Surrogate-model predictions

Compound	Method	Remark	Work of separation [J/m²]
Fm-3m LaS(100) on P4132 Mo3Al2C(100)	ML-r2SCAN+rVV10	-	2.1
CsCl-type NdCd(100) grown on orthorhombic SrHfO3(010)	ML-r2SCAN+rVV10	this method failed a lab check: work of separation	1.7
Im-3m W(100) on Pm-3m SrHg(100)	ML-r2SCAN+rVV10	-	2.4
R-3m Sr2NBr(10-14) on Pnma LaLuO3(100)	ML-r2SCAN+rVV10	-	0.8
cubic Ir(100) grown on tetragonal InGaSb2(001) [zincblende (100)]	ML-r2SCAN+rVV10	this method failed a lab check: work of separation	3.5
cubic TmAu(100) grown on orthorhombic Sr2Si(100)	ML-r2SCAN+rVV10	this method failed a lab check: work of separation	1.6
Chevrel-phase Mo3Te4(10-11) grown on cubic LaNi2(100)	ML-r2SCAN+rVV10	-	2.3
Ta-ended ε-TaN-structured TaN(0001)–Ga(010) interface	ML-r2SCAN+rVV10	this method has passed no lab check, and failed one on pairs that react	4.1